# Predictions of a model fitted to DFT for known or invented materials (not first-principles results)

Crystal	Symmetry	Functional	Remark	Highest zone-center phonon [cm-1]
gallium borate (GaBO3)	R-3c	ML-r2SCANh	without LO-TO splitting	1285
Ba4Pa3TaO14	P1	ML-r²SCAN	without LO-TO splitting	793
Ag3W3I8O	R3	ML-r²SCAN	without LO-TO splitting	510
Sc6Mg22Ga	Fm-3m	ML-r²SCAN	without LO-TO splitting	306
SrHg3Te8F44	P42/mnm	ML-r²SCAN	without LO-TO splitting	679
Cu2TlGeSe3S	Cm	ML-r²SCAN	without LO-TO splitting	339
BaInAsF6	P3m1	ML-r2SCAN+U	without LO-TO splitting	528
PrInHgGeS3	P42/m	ML-r2SCAN+rVV10	without LO-TO splitting	336
Cu6VWSe8	F-43m	ML-r2SCANh	without LO-TO splitting	351
cesium selenite (Cs2SeO3)	P-1	ML-r²SCAN	without LO-TO splitting	784
RaSr2O3	P-3m1	ML-PBE0	without LO-TO splitting	425
Cd2ZnSe3	Cc	ML-r2SCAN+rVV10	without LO-TO splitting	216
Mg31ReC48	Cm	ML-r²SCAN	without LO-TO splitting	1745
YMnGaO5	Pbam	ML-r2SCAN+U	without LO-TO splitting	766
LiGaSiF4·H2F	Pna21	ML-r²SCAN	without LO-TO splitting	2570
WPS	Pnna	ML-r2SCAN+rVV10	without LO-TO splitting	488
NaMg4Pd5	P4/mmm	ML-r²SCAN	without LO-TO splitting	281
InFe2S3	Cmcm	ML-r²SCAN	without LO-TO splitting	373
K2YScAu2S6	P21/m	ML-r²SCAN	without LO-TO splitting	377
zirconium(IV) chloride (ZrCl4)	P2/c	ML-r2SCAN+rVV10	without LO-TO splitting	390
Ca2ScWO6	P63cm	ML-r2SCAN+U	without LO-TO splitting	823
magnesium dititanate (MgTi2O5)	Pmmn	ML-r2SCANh	without LO-TO splitting	902
Ti3SnO8	P2	ML-HSE06	without LO-TO splitting	829
Ra2AlF7	C2/c	ML-r²SCAN	without LO-TO splitting	674